Task: estimate the ML-r²SCAN+rVV10 result for Fm-3m ZrC(100) on P-6m2 LiPd(10-10) (remark: this method failed a lab check).
Answer: work of separation W_sep 2.42 J m⁻²

Q: What does ML-r²SCAN+rVV10 give for ZrSi2(001) (Cmcm) on a BaNb4O6(100) (P4/mmm) substrate (remark: this method failed a lab check)?
A: The work of separation W_sep is 2.46 J m⁻².

Q: What does ML-r²SCAN+rVV10 give for NaInS2(10-14) (R-3m) on a BaSnO3(100) (Pm-3m) substrate (remark: this method failed a lab check)?
A: The work of separation W_sep is 1.53 J m⁻².

Task: estimate the ML-r²SCAN+rVV10 result for LiGa(110) (Fd-3m) on a CrSi2(10-10) (P6_222) substrate (remark: this method failed a lab check).
Answer: work of separation W_sep 2.46 J m⁻²

Q: What does ML-r²SCAN+rVV10 give for InSe(0001) (P6_3/mmc) on a Ca2GeO4(101) (Pnma) substrate (remark: this method failed a lab check)?
A: The work of separation W_sep is 0.32 J m⁻².

Q: What does ML-r²SCAN+rVV10 give for SrO(100) (Fm-3m) on a LaAlO3(100) (Pm-3m) substrate (remark: this method failed a lab check)?
A: The work of separation W_sep is 1.73 J m⁻².

Q: What does ML-r²SCAN+rVV10 give for I4/mmm Na4OI2(001) on P-4m2 Si3Ge(110) [diamond structure (100)] (remark: this method failed a lab check)?
A: The work of separation W_sep is 0.27 J m⁻².

Task: estimate the ML-r²SCAN+rVV10 result for TaRuSb(110) (F-43m) on an AlP(110) (F-43m) substrate (remark: this method failed a lab check).
Answer: work of separation W_sep 2.01 J m⁻²